A fitted model's guesses for materials that may not exist

HfOSn [P4/nmm]
functional: ML-r²SCAN
intrinsic resistivity at 300 K: 23.3 μΩ-cm

NS<sub>3</sub>Sc<sub>4</sub> [Cmmm]
functional: ML-r²SCAN
intrinsic resistivity at 300 K: 38.6 μΩ-cm

La9In6Ge2Pt3Au [P-62m]
functional: ML-r²SCAN
intrinsic resistivity at 300 K: 123 μΩ-cm

Hf6PtGe2 [P-62m]
functional: ML-PBEsol + SOC
intrinsic resistivity at 300 K: 48 μΩ-cm

CuPd<sub>7</sub> [Pmmn]
functional: ML-r²SCAN
intrinsic resistivity at 300 K: 10.9 μΩ-cm

CrMo<sub>3</sub>Ti<sub>2</sub>V<sub>6</sub>W<sub>24</sub> [Cmmm]
functional: ML-r²SCAN
intrinsic resistivity at 300 K: 6.8 μΩ-cm

CrO<sub>6</sub>ReSr<sub>2</sub> [I4/m]
functional: ML-GGA-PBEsol
intrinsic resistivity at 300 K: 58 μΩ-cm

GaZr<sub>2</sub> [P-62m]
functional: ML-PBEsol + SOC
intrinsic resistivity at 300 K: 69 μΩ-cm

Pt5AgGe [P4/mmm]
functional: ML-PBEsol + SOC
intrinsic resistivity at 300 K: 17.2 μΩ-cm

Mn<sub>8</sub>Ni<sub>6</sub>P<sub>9</sub>Ti<sub>4</sub> [Amm2]
functional: ML-r²SCAN
intrinsic resistivity at 300 K: 143 μΩ-cm

Sc3Ni14PtRh9 [P3m1]
functional: ML-PBEsol + SOC
intrinsic resistivity at 300 K: 31.3 μΩ-cm

Lu3HfN4 [Cmmm]
functional: ML-r²SCAN
intrinsic resistivity at 300 K: 12.9 μΩ-cm

As<sub>3</sub>C<sub>3</sub>Ir<sub>6</sub>NbTa<sub>2</sub> [F-43m]
functional: ML-r²SCAN
intrinsic resistivity at 300 K: 62 μΩ-cm

Th2S [P63/mmc]
functional: ML-r²SCAN
intrinsic resistivity at 300 K: 50 μΩ-cm

CaScAu2 [P4/mmm]
functional: ML-r²SCAN
intrinsic resistivity at 300 K: 18.2 μΩ-cm

Bi<sub>4</sub>Nb<sub>5</sub> [I4/m]
functional: ML-PBEsol + SOC
intrinsic resistivity at 300 K: 58 μΩ-cm

AlLa<sub>2</sub>Mg<sub>16</sub> [R3m]
functional: ML-r²SCAN
intrinsic resistivity at 300 K: 33.4 μΩ-cm

SeSnV [P4/nmm]
functional: ML-r²SCAN
intrinsic resistivity at 300 K: 55 μΩ-cm

CrCoAlB2 [Amm2]
functional: ML-GGA-PBEsol
intrinsic resistivity at 300 K: 35.4 μΩ-cm

ScReAl [Imma]
functional: ML-r²SCAN
intrinsic resistivity at 300 K: 31.8 μΩ-cm

CHfRu<sub>3</sub> [Pm-3m]
functional: ML-r²SCAN
intrinsic resistivity at 300 K: 12.8 μΩ-cm

NaTi2Al4Si3 [Cmcm]
functional: ML-r²SCAN
intrinsic resistivity at 300 K: 26.2 μΩ-cm

Fe<sub>3</sub>GeMnTa [P6<sub>3</sub>mc]
functional: ML-r²SCAN
intrinsic resistivity at 300 K: 77 μΩ-cm

YV8Cr2InCo3 [R3m]
functional: ML-GGA-PBEsol
intrinsic resistivity at 300 K: 102 μΩ-cm

Au<sub>4</sub>PdSi [P4/mcc]
functional: ML-GGA-PBEsol
intrinsic resistivity at 300 K: 12.8 μΩ-cm

ScAu2In [P-1]
functional: ML-PBEsol + SOC
intrinsic resistivity at 300 K: 34.3 μΩ-cm

Br<sub>3</sub>ThZn [P4/mbm]
functional: ML-r²SCAN
intrinsic resistivity at 300 K: 100 μΩ-cm

Al<sub>14</sub>Cr<sub>7</sub>In<sub>14</sub>Sr<sub>21</sub>Zr<sub>6</sub> [I4/mmm]
functional: ML-r²SCAN
intrinsic resistivity at 300 K: 126 μΩ-cm

ScSi<sub>2</sub> [I4/mmm]
functional: ML-r²SCAN
intrinsic resistivity at 300 K: 14.5 μΩ-cm

SrB4 [P4/mbm]
functional: ML-r²SCAN
intrinsic resistivity at 300 K: 25.4 μΩ-cm

NbU<sub>2</sub> [P6/mmm]
functional: ML-PBEsol + SOC
intrinsic resistivity at 300 K: 56 μΩ-cm

Cr<sub>2</sub>NiS<sub>4</sub> [Fd-3m]
functional: ML-PBEsol + SOC
intrinsic resistivity at 300 K: 81 μΩ-cm